Estimates, from a fitted model

# ML-estimated volume per atom [Å³]; ML-estimated formation enthalpy [eV atom⁻¹]
Al8Mn4Np (I4/mmm) 15.37, -0.31
U₃Cs₂I₄O₂₀ 17.85, -1.9
ThAs₂H₂CO₈ 13.23, -1.9
Ba₀.₄U₀.₆GePt 21.6, -0.9
ThPb2Ge2 25.5, -0.37
TcTh (No. 221) 23.0, -0.15
GaUCsAs₂S₁₀ (No. 2) 27.3, -0.75
KNpCO5 15.02, -2.5